Within ML-r²SCAN, trigonal Ni₃BeAlSi₅ [#156] is found to have a bulk modulus of 158 GPa.
Within ML-r²SCAN, Hf4Co5Zn [P4/mmm] is found to have a bulk modulus of 152 GPa.
Within ML-r²SCAN, La3Mg3Pt2 [C2/m] is found to have a bulk modulus of 51.4 GPa.
Within ML-r2SCAN+rVV10, monoclinic Nb₆IrSe₂ [#15] is found to have a bulk modulus of 173 GPa.
monoclinic BiSbSe₄ [#8] was studied in ML-r2SCAN+rVV10, where its bulk modulus equals 27.7 GPa.
Within ML-r2SCAN+rVV10, cubic AlZr₃N₄ [#221] is found to have a bulk modulus of 255 GPa.
Within ML-r²SCAN, tetragonal LaAuGe₃ [#107] is found to have a bulk modulus of 86 GPa.
Within ML-r²SCAN, orthorhombic CoGe₂PN₄ [#33] is found to have a bulk modulus of 184 GPa.
monoclinic Y₄ZnSe₇ [#8] was studied in ML-r2SCAN+rVV10, where its bulk modulus equals 64 GPa.
monoclinic Hf₄PN₂ [#12] was studied in ML-r²SCAN, where its bulk modulus equals 197 GPa.
Ba3Mg5In6BiSb3 [Pc] was studied in ML-PBEsol, where its bulk modulus equals 38.4 GPa.
Ba4Nd4Cu4MnTi3O22 [P4mm] was studied in ML-r2SCAN+U, where its bulk modulus equals 145 GPa.
Within ML-r2SCAN+D4, Ca3MgTe4 [R-3m] is found to have a bulk modulus of 42.5 GPa.
Within ML-r²SCAN, orthorhombic YSn₁₆Au₃ [#71] is found to have a bulk modulus of 57 GPa.
triclinic C₄Ag₄N₄Cl₂ [#2] was studied in ML-r2SCAN+rVV10, where its bulk modulus equals 35.6 GPa.
monoclinic BaEu₇Mn₇CoBi₁₆ [#6] was studied in ML-r2SCAN+rVV10, where its bulk modulus equals 40.0 GPa.